Estimates for ideal, clean interfaces

With ML-estimated r²SCAN+rVV10, we obtain for P6/mmm ZrB2(0001) on Pnnm NiSb2(010) a work of separation of 2.64 J/m^2. With ML-estimated r²SCAN+rVV10, we obtain for Pm-3m RuAl(110) on Ama2 Sr2SnS4(100) (remark: this method failed a lab check: work of separation) a work of separation of 1.02 J/m^2.